Estimates for ideal, clean interfaces

film of tetragonal AgLaOS(102) on orthorhombic PdP2O6(010)
functional: ML-r2SCAN+rVV10
work of separation W_sep: 0.91 J/m^2

film of MoSi2-type TaNi2(001) on tetragonal zinc fluoride (100)
functional: ML-r2SCAN+rVV10
remark: this method failed a lab check: work of separation
work of separation W_sep: 1.09 J/m^2

film of C15 MgCu2(100) on rhombohedral RbLuO2(10-14)
functional: ML-r2SCAN+rVV10
remark: this method failed a lab check: work of separation
work of separation W_sep: 0.77 J/m^2

film of cubic LaCd(110) on PbFCl-type lanthanum fluorosulfide (101)
functional: ML-r2SCAN+rVV10
remark: this method failed a lab check: work of separation
work of separation W_sep: 1.21 J/m^2

film of rhombohedral PdCoO2(01-12) on hcp lutetium(0001)
functional: ML-r2SCAN+rVV10
work of separation W_sep: 4.34 J/m^2

I4/mcm Zr2Si(001) on Fm-3m LaSb(100)
functional: ML-r2SCAN+rVV10
work of separation W_sep: 2.13 J/m^2

film of cubic yttrium dodecaboride (100) on orthorhombic dicalcium stannide (001)
functional: ML-r2SCAN+rVV10
remark: this method failed a lab check: work of separation
work of separation W_sep: 1.9 J/m^2

film of trigonal nickel ditelluride (0001) on hexagonal hafnium(10-10)
functional: ML-r2SCAN+rVV10
work of separation W_sep: 2.46 J/m^2

Pm-3m K3AuO(100) on I4/mmm BaO2(110)
functional: ML-r2SCAN+rVV10
work of separation W_sep: 0.3 J/m^2

Im-3m Mo(100) on Pnma Cr3C2(100)
functional: ML-r2SCAN+rVV10
work of separation W_sep: 4.94 J/m^2

film of L12 NbIr3(100) on cubic TaIr3(100)
functional: ML-r2SCAN+rVV10
work of separation W_sep: 7.98 J/m^2

Re(0001) on Co-ended CoSi(111) (FeSi structure)
functional: ML-r2SCAN+rVV10
remark: this method has passed no lab check, and failed one on pairs that react
work of separation W_sep: 4.2 J/m^2